Estimated by a model fitted to DFT

Calculations on cubic Ar(100) on top of cubic RbCl(100) with estimated r2SCAN+rVV10 yield an ideal work of separation of 0.05 J/m².
With estimated r2SCAN+rVV10, we obtain for hexagonal Hf2S(0001) on top of bcc Mo(100) an ideal work of separation of 5.12 J/m².
Calculations on hcp Lu(10-10) on top of fcc Al(100) with estimated r2SCAN+rVV10 yield an ideal work of separation of 2.85 J/m².
With estimated r2SCAN+rVV10, we obtain for cubic La2O3(110) on top of rutile CoF2(100) an ideal work of separation of 1.26 J/m².